# Machine-learning estimates for materials that may not exist

## TlGe(BO3)2 [P-1, triclinic]
ML-r2SCAN+U results
estimated bandgap energy: 1.83 eV